According to ML-r²SCAN+rVV10, ZnCa2AsP (Pbcn) has a valence-band hole effective mass of 0.38 m_e.
According to ML-hybrid DFT (HSE06), amorphous SiAlOxNy (Si:Al = 56:44, O:N = 66:34) (remark: a learned potential made the glass) has an estimated band gap (tail states included) of 4.49 eV.
At the ML-DFT (r2SCAN) level, Al2Y2KCsO7 (P-1) shows a bulk elastic modulus of 82 GPa.
According to ML-r²SCANh, Mo3Lu2O12 (P-421m) (remark: without LO-TO splitting) has a highest phonon wavenumber at q = 0 (without LO–TO splitting) of 1018 cm-1.
According to ML-hybrid DFT (HSE06), AcInS3 (Cmc21) has a static relative permittivity of 13.2.
According to ML-r²SCAN+rVV10, ZnMgK2F6 (P4/mmm) has an electron effective mass of 0.56 m_e.
According to ML-r²SCAN+rVV10 with HSE06 band edges, HfTe5 (010) (Cmcm)/ZnPtF6 (01-12) (R-3) (remark: this method failed a lab check) has an n-SBH of 0.47 eV.
According to ML-r²SCAN+rVV10, MoHg18Ga2As21P7N14 (P-4) has a heat of formation of 0.13 eV/atom.
According to ML-DFT (r2SCAN), Mo3AlCr2Se8 (R-3m) (remark: without LO-TO splitting) has a highest phonon wavenumber at q = 0 (without LO–TO splitting) of 320 cm-1.
According to ML-r²SCAN+rVV10, the RhTe2–1L MoSSe (Se side down) interface has a rigid work of separation of 0.32 J/m2.
According to ML-HSE06 + SOC, GaSb/Al0.5625Ga0.4375As0.4375Sb0.5625 on AlSb(001) (remark: this method failed a lab check) has a valence band step from the second layer to the first layer of 0.33 eV.
According to ML-hybrid DFT (HSE06), InFeF5 (Immm) has a high-frequency relative permittivity of 2.17.
According to ML-r²SCAN+rVV10, the ZrSiSe–1L HfS2 interface has a rigid work of separation of 0.25 J/m2.
At the ML-hybrid DFT (HSE06) level, CdMgSi2P4 (I-4) shows a high-frequency relative permittivity of 8.3.
At the ML model of a learned potential level, amorphous Si0.18As0.05Te0.77 shows a mass density of 4.91 g/cm^3.
At the ML-r²SCAN+rVV10 level, amorphous Mg0.85H0.15 (2.391 g/cm3) (remark: a learned potential made the glass) shows an energy of formation from the elements of 0.10 eV/atom.
At the ML-DFT (r2SCAN) level, a (11-2)-oriented surface of Pt8Pd2Ta (C2/m) shows a surface energy per unit area of 1.81 J/m2.
At the ML-DFT (r2SCAN) level, Cr2MnS4 (C2/m) shows a mean linear CTE at 300 K of 11.4 10⁻⁶/K.
At the ML-DFT (r2SCAN) level, CeScGeSi2 (Cmcm) shows a mean linear CTE at 300 K of 12.1 10⁻⁶/K.
At the ML-DFT (r2SCAN) level, a (103)-oriented surface of CuLiPO4 (I-4) shows a surface energy per unit area of 0.72 J/m2.
At the ML-r²SCAN+rVV10 with HSE06 band edges level, the Td-MoTe2–1L ZrSe2 interface (remark: this method failed a lab check) shows an n-SBH of 0.24 eV.
At the ML-r²SCAN+rVV10 level, the (010) surface of B5As3Te3 (Cc) shows an E_vac − E_VBM of 4.99 eV.
At the ML-DFT (r2SCAN) level, amorphous Zn0.68Ge0.2Zr0.12O1.32 (remark: a learned potential made the glass) shows a low-frequency dielectric constant of 13.4.
According to ML-r²SCAN with HSE06 band edges, P on O's site in Ta2O5 (R-3m) (in the growth that favours it most) (remark: further charges may be stable) has a formation energy ΔEf with the Fermi level at the center of the bandgap of 2.07 eV.
According to ML-r²SCAN+rVV10, amorphous Mg0.12Te0.55Se0.33 (remark: a learned potential made the glass) has a mass density of 5.14 g/cm^3.
According to ML-hybrid DFT (HSE06), Rb2N6O4Br2·2H2O (P21/c) has a high-frequency relative permittivity of 2.72.
At the ML-HSE06 + SOC level, the Si1−xGex (x = 0.9375)/Si1−xGex (x = 0.75) heterojunction, strained to Ge (001) (remark: this method failed a lab check) shows a conduction band step from the first layer to the second layer of -0.09 eV.
At the ML-r²SCAN with hybrid band edges level, GaSb with an amorphous TiO1.71N0.19 overlayer (remark: a learned potential made the glass; this method failed a lab check) shows a ΔEc (barrier for electrons) of 0.61 eV.
At the ML-DFT (r2SCAN) level, amorphous Ti0.33Ta0.27B0.27N0.13 (remark: a learned potential made the glass) shows an energy of formation from the elements of -0.58 eV/atom.
According to ML-DFT (r2SCAN), a dilute Co dopant in Zr (P63/mmc) has a dissolution energy from the elemental solute of 1.00 eV.
According to ML-DFT (r2SCAN), In2NiS4 (P1) has an ε∞ (r2SCAN) of 7.15.
At the ML-r²SCAN with HSE06 band edges level, a silver vacancy in AuAgI4 (I4/mcm) (remark: further charges may be stable) shows an E(-1/0) - E_VBM of 0.14 eV.